Surrogate-model predictions for real and hypothetical materials.

Calculations on AgLaN<sub>2</sub> [P4/nmm] with ML-r2SCAN meta-GGA yield an electron-phonon resistivity at 300 K of 32.7 uOhm cm.
With ML-r2SCAN+rVV10, we obtain for S and Zn on each other's sites in OSZn<sub>2</sub> [P3m1] (charge: 0) a site-exchange energy for two neighboring atoms of 6.26 eV.
Calculations on a-Sn<sub>0.79</sub>In<sub>0.14</sub>Hf<sub>0.07</sub>O<sub>1.93</sub> with ML-r2SCAN meta-GGA (remark: a learned potential made the glass) yield a total dielectric constant (electronic + ionic) of 15.1.
With ML-r2SCAN meta-GGA, we obtain for GaGeNi<sub>6</sub>Sr<sub>2</sub> [P-1] a predicted band gap of 0.00 eV.
With ML-RPBE, we obtain for the MnZn<sub>3</sub> (100) surface [Pmmn] a DFT (RPBE) adsorption energy for O* of -0.03 eV.
With ML-r2SCAN meta-GGA, we obtain for the Ni<sub>2</sub>OsSc (101) surface [Pnma] a work function φ of 3.41 eV.
With ML-HSE06 hybrid DFT, we obtain for Ba<sub>2</sub>GaHSb [P4/mmm] a predicted band gap of 0.00 eV.
Calculations on N<sub>O</sub> in CaHfO<sub>3</sub> [P2<sub>1</sub>/c] with ML-HSE06 hybrid DFT (remark: further charges may be stable) yield an ε(+1/0) − E<sub>v</sub> of 1.86 eV.
With ML-r2SCAN meta-GGA, we obtain for the Ba<sub>2</sub>CuIrSc<sub>4</sub> (001) surface [Amm2] a work function φ of 2.23 eV.
Calculations on Re diffusion via vacancies in Re [Im-3m] (path: the easiest) with ML-r2SCAN on a learned potential's paths yield an E<sub>m</sub> of 1.46 eV.
Calculations on the (001) surface plane of tetragonal PbSm2ZrO7 [P4122, No. 91] (from the bulk band edges) with ML-HSE06 hybrid DFT (remark: 4f levels left out) yield a VBM depth below vacuum of 6.30 eV.
With ML-r2SCAN+rVV10, we obtain for the AgAlO<sub>6</sub>Ti<sub>2</sub> (011) surface [P2<sub>1</sub>/m] a VBM depth below vacuum of 6.35 eV.
Calculations on Mg<sub>3</sub>Ba on an a-Al<sub>2</sub>O<sub>3</sub> substrate, with 7 interfacial O atoms per nm² with ML-r2SCAN meta-GGA (remark: a learned potential made the glass; this method failed a lab check) yield an EWF of 3.21 eV.
With ML-r2SCAN meta-GGA, we obtain for a dilute Pt solute in Nb [Im-3m] a heat of solution with respect to the pure elemental solute of -1.91 eV.
With ML-r2SCAN meta-GGA, we obtain for the (0001) surface of Cs3Li(CN2)2 [R-3] a VBM depth below vacuum of 2.78 eV.
With ML-r2SCAN+rVV10 with HSE06 band edges, we obtain for the La<sub>2</sub>BiO<sub>2</sub>(101) [I4/mmm]/Mg<sub>4</sub>Nb<sub>2</sub>O<sub>9</sub>(0001) [P-3c1] interface (remark: this method failed a lab check) an electron Schottky barrier of 0.80 eV.